Machine-learning estimates (not first-principles results):

When a film of LaIr2 on Si(001), with Pt segregated at the interface is calculated with ML-r2SCAN, the interfacial energy σ is -0.43 J/m².

When a film of TiH2 on Si(001) is calculated with ML-r2SCAN, the interfacial energy σ is 1.15 J/m².

When a film of Ta2C on GaAs(001) is calculated with ML-r2SCAN, the interfacial energy σ is 1.24 J/m².

We ran ML-r2SCAN on LaGe on 4H-SiC(000-1) and found that its interfacial energy σ is 1.73 J/m².

When a film of NbB2 on Si(110) is calculated with ML-r2SCAN, the interfacial energy σ is 1.15 J/m².

We ran ML-r2SCAN on ScSi on β-Ga2O3(-201) and found that its interfacial energy σ is -4.48 J/m².

When a film of VPt on BeTe(110) is calculated with ML-r2SCAN, the interfacial energy σ is 1.12 J/m².

When a film of RuGa on AlGaAs2(001) is calculated with ML-r2SCAN, the interfacial energy σ is 0.88 J/m².

We ran ML-r2SCAN on a film of K on InAlP2(110) and found that its interfacial energy σ is -0.11 J/m².

We ran ML-r2SCAN on a film of W2B on c-BN(001) and found that its interfacial energy σ is 4.54 J/m².

We ran ML-r2SCAN on Pt2Ga3 on AlGaN2(0001) and found that its interfacial energy σ is 1.44 J/m².

We ran ML-r2SCAN on a film of ScNi2Ga on InP(001) and found that its interfacial energy σ is -0.29 J/m².

We ran ML-r2SCAN on ScCo on Si(001), with segregated Au and found that its interfacial energy σ is -0.05 J/m².

When a film of PdCu3 on Ge(111) is calculated with ML-r2SCAN, the interfacial energy σ is 0.39 J/m².

When a film of VSi2 on GaN(10-10) is calculated with ML-r2SCAN, the interfacial energy σ is 2.00 J/m².

When a film of Pt2Sn3 on 3C-SiC(001) is calculated with ML-r2SCAN, the interfacial energy σ is 1.12 J/m².